Values estimated by a neural network for known or invented materials (not first-principles results):

We ran ML-r²SCAN on Nb$_4$Sb$_3$Ni (space group Pmmm) and found that its reflectance (450 nm) is 48 %.